A fitted model's guesses for materials that may not exist (not calculations).

[ML-r2SCAN with HSE06's shift] a-B15.9Al10.5P9.7O63.9 (remark: a learned potential made the glass; this method failed a lab check): predicted Tauc gap = 7.5 eV
[ML-r2SCAN] BSm3O4S2 (space group P4mm), temperature: 300: mean lattice thermal conductivity with one isotope of each element at 300 K by the Boltzmann equation in r2SCAN = 5 W/(m K)
[ML-r2SCAN] YCu2In (space group P63/mmc), (10-11) surface: surface energy = 1.3 J/m²
[ML-HSE06] ZrUNb4S14 (space group Pna21): predicted band gap = 0.7 eV
[ML-r2SCAN] Nb3Au/GaN(10-10) interface: interface energy = 1.1 J/m²
[ML-r2SCAN] Bi2Au (space group Cmcm), (Bi_Au + Au_Bi) defect complex, charge: 0: energy to exchange two nearby atoms = 0.9 eV
[ML-r2SCAN+rVV10] Rb3GaF6 (space group Fm-3m): electron effective mass = 0.5 electron masses
[ML-r2SCAN+rVV10] Ca(111)/SiO2(100) (rutile structure) interface (remark: this method failed a lab check): work of separation = 0.8 J/m²
[ML-r2SCAN+rVV10] CaCdGa (space group Pnma), (201) surface: surface energy = 1.0 J/m²
[ML-r2SCAN+rVV10] C13H19PO7 (space group P21): electron effective mass = 9 electron masses
[ML-r2SCAN+rVV10 with HSE06 band edges] ScPdSb(110) on an AlTaO4(010) substrate: valence offset (film less substrate) = 4.3 eV
[ML-r2SCAN+rVV10] Fe(110)/Ti-terminated Ti2AlC(0001) (211 MAX type) interface (remark: this method failed a lab check): work of separation = 4.9 J/m²
[ML-r2SCAN] La2Ga4O9 (space group Pbam), (010) surface: ionization energy = 5.6 eV
[ML-r2SCAN and r2SCAN+rVV10] Ca2MgP2 (space group Cmc21): electronic permittivity = 7.1
[an ML model of the study of adsorption in HSE06+D4 (starting from r2SCAN's structures)] Bi2O3 (space group C2/m), (210) surface: adsorption energy of OH by HSE06+D4 = 1.7 eV
[ML-r2SCAN] Cu5InO4 (space group P-3): predicted band gap = 0.0 eV
[an ML model of a dielectric-dependent hybrid + spin-orbit coupling] AgTaO3/CaHf0.25Sn0.75O3 on SrTiO3(001) (remark: this method failed a lab check): electron barrier from the first layer into the second = 1.3 eV
[ML-r2SCAN] Zn (space group P4132), Sb at infinite dilution: heat of solution from its element = 0.9 eV
[ML-HSE06] CrCSbO6 (space group P42nm), (110) surface, from the bulk band edges: ionization energy = 8.6 eV
[ML-r2SCAN] La3PtIn (space group C2/m): phonon-limited resistivity at 300 K = 168 μΩ cm
[ML-r2SCAN] BaAs2O6 (space group Pbam): electronic permittivity by r2SCAN = 3.6
[ML-r2SCAN] YPO4 (space group P-62m): electronic permittivity by r2SCAN = 3.0
[ML-r2SCAN+rVV10] HfS2 monolayer supported on Cu(100): unrelaxed work of separation = 1.1 J/m²
[ML-r2SCAN] amorphous Zr96Si4 oxide (remark: a learned potential made the glass): static dielectric constant = 23